Q: What does ML-r2SCAN shifted to the HSE06 gap + SOC give for Rb4AcLaNp2O12 (P4bm)?
A: The maximum theoretical PV efficiency for a 0.5-micrometer-thick absorber (direct absorption only) is 6.8 %.

Task: estimate the ML-r2SCAN shifted to the HSE06 gap result for C2 Hf4 O12 P2 (P2_1/c, #14).
Answer: maximum theoretical PV efficiency for a 0.5-micrometer-thick absorber (direct absorption only) 0.7 %

Task: estimate the ML-r2SCAN+rVV10 shifted to the HSE06 gap result for C11H15NO2 (P2_1, #4).
Answer: maximum theoretical PV efficiency for a 0.5-micrometer-thick absorber (direct absorption only) 0.0 %

Q: What does ML-r2SCAN shifted to the HSE06 gap give for Ca2 Li2 S5 Th1 (C2/m, #12)?
A: The maximum theoretical PV efficiency for a 0.5-micrometer-thick absorber (direct absorption only) is 1.0 %.

Q: What does ML-r2SCAN+rVV10 shifted to the HSE06 gap give for ordered Ba1.5Sr1.5SnTe4 (P2_1/c, #14)?
A: The maximum theoretical PV efficiency for a 0.5-micrometer-thick absorber (direct absorption only) is 17.9 %.

Q: What does ML-r2SCAN shifted to the HSE06 gap + SOC give for C12H12GaCl3N2 (P21)?
A: The maximum theoretical PV efficiency for a 0.5-micrometer-thick absorber (direct absorption only) is 0.4 %.

Q: What does ML-r2SCAN shifted to the HSE06 gap give for Al3 Fe1 Mo2 Rh1 S10 (Cm, #8)?
A: The maximum theoretical PV efficiency for a 0.5-micrometer-thick absorber (direct absorption only) is 28.3 %.

Task: estimate the ML-r2SCAN+rVV10 shifted to the HSE06 gap result for K3 S3 Y1 (P2_13, #198).
Answer: maximum theoretical PV efficiency for a 0.5-micrometer-thick absorber (direct absorption only) 0.0 %

Q: What does ML-r2SCAN+rVV10 shifted to the HSE06 gap give for Ba4 S11 Sb2 Si1 (Cmc2_1, #36)?
A: The maximum theoretical PV efficiency for a 0.5-micrometer-thick absorber (direct absorption only) is 8.9 %.

Task: estimate the ML-r2SCAN shifted to the HSE06 gap result for NaAgRuF6 (P-31c).
Answer: maximum theoretical PV efficiency for a 0.5-micrometer-thick absorber (direct absorption only) 10.3 %

Task: estimate the ML-r2SCAN shifted to the HSE06 gap result for Ba2 Bi1 Nb1 O6 (Fm-3m, #225).
Answer: maximum theoretical PV efficiency for a 0.5-micrometer-thick absorber (direct absorption only) 2.0 %

Q: What does ML-r2SCAN+rVV10 shifted to the HSE06 gap give for C12H11Cl2SrN3O2 (P-1, #2)?
A: The maximum theoretical PV efficiency for a 0.5-micrometer-thick absorber (direct absorption only) is 0.2 %.